Rough figures, taken from calculations and perturbed at random

Within approximate HSE06, Mg on Al's site next to a vacancy of Al in theta-Al2O3 [C2/m] (remark: the host may rearrange around Mg_Al–v_Al(+1); Mg_Al–v_Al can rearrange into a lower defect) is found to have a position of the +1/-1 level above the VBM of 0.6 eV.